# A fitted model's guesses for materials that may not exist (not calculations)

Calculations on tetragonal Au$_2$AgLa$_3$ in #123 with ML-r²SCAN yield an ε$_2$^inter(0.75 eV) of 28.1. With ML-r²SCAN, we obtain for cubic W$_4$ZrGa in #216 an elastic constant C$_{44}$ of 98.0 GPa.